# Machine-learning estimates

Task: estimate the ML-r²SCAN result for Y2SF2 (R-3m).
Answer: elastic shear modulus 29.3 GPa

Q: What does ML-r2SCAN+rVV10 give for cubic Fr₂PoBr₆ (Fm3̄m, No. 225)?
A: The formation enthalpy is -1.31 eV per atom.

Q: What does ML-r2SCAN with HSE06 band edges give for a Pd monovacancy (V(Pd)) in tetragonal SrTiPd₂Bi₂ (I4̄2d, No. 122) (at the allowed chemical potentials that minimize its formation energy) (remark: further charges may be stable)?
A: The defect formation energy E^f for a mid-gap Fermi level is 0.45 eV.

Task: estimate the ML-r²SCAN result for Ho4AlTe2 (I4/mmm).
Answer: formation enthalpy -1.00 eV per atom